Estimated by a model fitted to DFT

We ran ML-estimated HSE06 on Fe on Zr's site next to a vacancy of Zr in monoclinic ZrO2 (P21/c) (remark: shallow levels aren't counted) and found that its (-1/0) level relative to the valence band maximum is 1.29 eV.
We ran ML-HSE06 on the Te-K pair (Te_C–K_C) in 4H-SiC (remark: shallow levels aren't counted) and found that its (+2/+3) level relative to the valence band maximum is 0.67 eV.
We ran ML-HSE06 on the Re-Al pair (Re_Mg–Al_Mg) in MgO (remark: shallow levels aren't counted) and found that its (-2/-1) level relative to the valence band maximum is 6.49 eV.
We ran ML-HSE06 on Zn on Ga's site next to a vacancy of Zn in InGaZnO4 (P2/m) (an ordered alloy) (remark: shallow levels aren't counted) and found that its (-2/0) level relative to the valence band maximum is 1.62 eV.
When the vacancy-As pair (V_Al–As_O) in θ-Al2O3 (C2/m) is calculated with ML-estimated HSE06 (remark: shallow levels aren't counted), the (+3/+4) level relative to the valence band maximum is 0.96 eV.
We ran ML-predicted HSE06 on the H-N pair (H_i–N_Al) in AlN (remark: shallow levels aren't counted) and found that its (-2/-1) level relative to the valence band maximum is 4.05 eV.
We ran ML-estimated HSE06 on the Zr-C pair (Zr_Ca–C_F) in α-CaF2 (remark: shallow levels aren't counted) and found that its (-2/-1) level relative to the valence band maximum is 8.94 eV.
When the Fe-Ba pair (Fe_Sn–Ba_Sn) in tetragonal rutile SnO2 is calculated with surrogate HSE06 (remark: shallow levels aren't counted), the (-1/0) level relative to the valence band maximum is 1.23 eV.
When As on O's site next to interstitial O in HfO2 (Pca21) is calculated with ML-HSE06 (remark: shallow levels aren't counted), the (+3/+5) level relative to the valence band maximum is 1.38 eV.
We ran ML-HSE06 on In on Ge's site next to interstitial Li in rutile GeO2 (P42/mnm) (remark: shallow levels aren't counted) and found that its (0/+1) level relative to the valence band maximum is 0.05 eV.
We ran ML-estimated HSE06 on the Si-Si pair (Si_Zn–Si_S) in zinc-blende ZnS (F-43m) (remark: shallow levels aren't counted) and found that its (0/+1) level relative to the valence band maximum is 1.13 eV.
We ran estimated HSE06 on Fe on Si's site next to interstitial N in diamond cubic Si (Fd-3m) (remark: shallow levels aren't counted) and found that its (-1/0) level relative to the valence band maximum is 0.96 eV.
When the vacancy-Hf pair (V_As–Hf_Ga) in GaAs is calculated with ML-HSE06 (remark: shallow levels aren't counted), the (-1/0) level relative to the valence band maximum is 1.09 eV.
We ran ML-estimated HSE06 on the Na-As pair (Na_Si–As_Si) in sinoite (Si2N2O) (remark: shallow levels aren't counted) and found that its (-2/-1) level relative to the valence band maximum is 2.47 eV.
When the Zr-Sb pair (Zr_Si–Sb_Si) in α-quartz SiO2 is calculated with surrogate HSE06 (remark: shallow levels aren't counted), the (-1/+1) level relative to the valence band maximum is 4.53 eV.
We ran ML-predicted HSE06 on Re on Ge's site next to interstitial H in zinc-blende SiGe (F-43m) (an ordered alloy) (remark: shallow levels aren't counted) and found that its (0/+1) level relative to the valence band maximum is 0.61 eV.
When the N-Ga pair (N_O–Ga_O) in cubic Y2O3 is calculated with ML-HSE06 (remark: shallow levels aren't counted), the (+4/+6) level relative to the valence band maximum is 0.58 eV.
We ran ML-HSE06 on the N-Be pair (N_i–Be_C) in C (Fd-3m) (remark: shallow levels aren't counted) and found that its (-2/-1) level relative to the valence band maximum is 5.08 eV.
When the Ta-Mo pair (Ta_Ga–Mo_Ga) in GaN is calculated with ML-estimated HSE06 (remark: shallow levels aren't counted), the (+2/+3) level relative to the valence band maximum is 1.5 eV.
We ran ML-HSE06 on the Na-P pair (Na_i–P_Ga) in monoclinic Ga2O3 (remark: shallow levels aren't counted) and found that its (+1/+3) level relative to the valence band maximum is 3.22 eV.
We ran ML-estimated HSE06 on the Sc-C pair (Sc_B–C_N) in c-BN (remark: shallow levels aren't counted) and found that its (-1/0) level relative to the valence band maximum is 1.61 eV.
We ran ML-HSE06 on Ge on Si's site next to interstitial vanadium (V, which isn't a vacancy) in beta-Si3N4 (P63/m) (remark: shallow levels aren't counted) and found that its (-1/0) level relative to the valence band maximum is 4.14 eV.
We ran estimated HSE06 on the vacancy-Sc pair (V_Zr–Sc_Zr) in ordered Hf0.5Zr0.5O2 (Pc) (chemically ordered alloy) (remark: shallow levels aren't counted) and found that its (-5/-3) level relative to the valence band maximum is 2.18 eV.
We ran ML-estimated HSE06 on the vacancy-Ga pair (V_Mo–Ga_Mo) in 2H-MoS2 (remark: shallow levels aren't counted) and found that its (-2/-1) level relative to the valence band maximum is 0.58 eV.